These calculated values have been blurred a little, so none is exact.

Going by approximate DFT-r2SCAN, the binding energy (positive if they attract) (C_N(-1) + C_N(-1) → C_N–C_N(-2)) for a carbon–carbon defect pair (C_{N}–C_{N}) in aluminium nitride (AlN) should be -0.87 eV.
The predicted unrelaxed work of separation for monolayer h-BN contacted by Ir(100), using approximate r²SCAN+rVV10, is about 0.4 J/m².
Next is a gallium–zinc defect pair (Ga_{Si}–Zn_{Si}) in elemental silicon (Si), where approximate DFT-HSE06 puts the binding energy (positive if they attract) (between neutral defects) at 0.96 eV.
As for amorphous Ta0.8Zr0.2O2.4 on Si (remark: a learned potential made the glass; this method failed its lab check), the hole barrier with approximate r²SCAN with hybrid band edges comes out at 3.87 eV.
With exchange and correlation described by approximate HSE06 with spin–orbit coupling, the electron barrier from the first layer into the second for the interface of Si1−xGex (x = 0.6875) with Si on a (001) Si0.75Ge0.25 substrate is -0.22 eV.
Approximate r²SCAN with HSE06 band edges puts the electron barrier for LaZn on α-Ga2O3(0001) (remark: this method failed its lab check) at about -0.3 eV.
Approximate DFT-r2SCAN segregation energy per defect for a Σ3(111) grain boundary in W, second form, with S for its roomy atom: about -2.67 eV.
Within approximate r²SCAN+rVV10 with HSE06 band edges, the conduction offset (film less substrate) for a cubic GaN(110)/La2Hf2O7(110) stack comes to about -1.81 eV.
Next is titanium interstitial migration in zinc monosulfide (ZnS) (F-43m, zinc-blende, +1 charge state, unpaired electrons: 3) (remark: If the spin changes on the way, to 1 unpaired electrons, the barrier in r2SCAN could be as low as 1.22 eV; If the spin changes on the way, to 1 unpaired electrons, the barrier in HSE06 could be as low as 1.34 eV), where approximate DFT-HSE06 puts the migration barrier (in all three dimensions) at 1.8 eV.
For the S-for-Si substitution in layer 2 of a-Ti0.50Si0.50/Si interface sample 11 (site 3, NN: 3 Ti + 3 Si), we find the approximate r²SCAN (Ansatz, on VASP's structure) shift of the electron barrier to be -0.13 eV.
If you need the segregation energy at the deepest site for aluminum in palladium at 800 K, approximate DFT-r2SCAN gives about -0.42 eV.
The entry for Se replacing Ge or Si at the interface between Si0.5Ge0.5 and the Si(110) substrate (incorporated dose: 0.6x10^14 at/cm2) (remark: the alloy is an ordered stand-in) records the approximate DFT-r2SCAN segregation energy (from the interior of Si) as 0.0 eV.
Within the approximate DFT-r2SCAN approximation, the metastable transition level above valence band (0/-1) for a nitrogen–vacancy defect pair (N_{O}–V_{Al}) in rhombohedral perovskite lanthanum aluminium oxide takes the value 1.3 eV.
If you need the upper bound on the migration barrier (within the (0 1 0) plane) for carbon interstitial migration in hafnium zirconate (HfZrO4) (Pc, ordered ferroelectric, +4 charge state), approximate DFT-r2SCAN gives about 1.55 eV.
System: the Si0.5Ge0.5/Ge(001) interface (remark: the alloy is an ordered stand-in); functional: approximate DFT-r2SCAN; valence band offset (Si0.5Ge0.5 less Ge): 0.04 eV.
With approximate DFT-r2SCAN, the lowest energy found relative to the nearest pair (charge +1, 5.35 Å apart) for an aluminum–zirconium defect pair (Al_{Y}–Zr_{Y}) in C-type yttrium sesquioxide is about 0.22 eV.
